Approximate values from a learned model

- CaF2(110) with an Al3Sc(111) overlayer: ML-r2SCAN+rVV10 with HSE06 band edges electron barrier height 3.26 eV
- amorphous SiO2/HfO2 with an oxide layer of 75% Ba and 25% Tl: ML-DFT-r2SCAN (remark: a learned potential made the glass; this method failed a lab check; the HfO2 is largely crystalline) ΔV_T -1.325 V
- NbPd3/InAlP2(001) Schottky junction: ML-r2SCAN with HSE06 band edges (remark: this method failed a lab check) electron barrier height 1.09 eV
- Y2Pd2Al3(001) surface (C2/m, no. 12): ML-DFT-r2SCAN E_vac − E_F 3.88 eV
- Li2Ti2CuO6 (I4_1/amd, no. 141), neutral Cu vacancy defect (Vac_{Cu}), Cu-rich conditions: ML-r2SCAN+rVV10 ΔE_f 2.40 eV
- Ca2SiO4(010)/ZnSe(110): ML-r2SCAN+rVV10 with HSE06 band edges valence band lineup (film measured from the substrate) -2.02 eV
- Cs2CaSn2S4(11-2) surface (C2/m, no. 12): ML-r2SCAN+rVV10 surface energy per unit area 0.33 J m-2
- bilayer LiSnPO3F(OH): ML-r2SCAN+rVV10 (remark: this method failed a lab check) interfacial work of separation 0.539 J m-2